Surrogate-model predictions for materials that may not exist (not first-principles results)

[ML-DFT-r2SCAN] Ba3Ir4Sc2 (C2/m): unscreened free-electron (Drude) plasma energy = 2.25 eV
[ML-r2SCAN+rVV10] triclinic La18Al6Sn2Se3O (P1): K = 48 GPa
[ML-DFT-r2SCAN] tetragonal Y4La3 (I4/mmm): elastic tensor component C66 = 13.8 GPa
[ML-r2SCAN and HSE06] Ca3MnN3 (Cmcm): summed IR intensity ΣI_IR = 7005 km/mol
[ML-r2SCAN+rVV10] triclinic SrCoS4 (P-1): Debye characteristic temperature from the first moment of the phonon spectrum = 417 K
[ML-DFT-r2SCAN] tetragonal WPtRh2 (I4/mmm): DOS at E_F with SOC = 0.82 per eV per atom
[ML-r2SCAN+rVV10] C14H15InO (Pc): estimated minimum vertical gap between the valence and conduction bands = 3.27 eV
[ML-r2SCAN+U] monoclinic Ca2FeAl3O8 (P2_1): vibrational contribution to the free energy at 1000 K = -181 meV per atom
[ML-DFT-r2SCAN] tetragonal Na3Si2AsRh3 (P4/nmm): volume-normalised absorption cross-section of a small spherical particle in water over 400–700 nm = 19.1 μm²/μm³
[ML-DFT-r2SCAN] monoclinic Ag3Sc2SnSe6 (C2/m): estimated energy gap including spin-orbit interaction = 0.00 eV
[ML-r2SCAN shifted to the HSE06 gap] rhombohedral CoAl2S4 (R3): n_o(589 nm) = 2.29
[ML-DFT-r2SCAN] tetragonal WPd3Mn2 (P4/mmm): Poisson's ratio = 0.300
[ML-DFT-r2SCAN] rhombohedral Ba2CaV2O8 (R-3m): elastic anisotropy (universal index) = 0.63
[ML-r2SCAN + spin-orbit coupling] rhombohedral LiTl2F7 (R-3m): valence-band spin-splitting coefficient α = 0.0000 eV Å
[ML-r2SCAN + spin-orbit coupling] K3Y2PuO6 (C2/m): valence-band spin-splitting energy = 0.00 meV
[ML-DFT-r2SCAN] orthorhombic Ba2Sr6Ga3 (Pbcn): average sound velocity = 1.84 km s⁻¹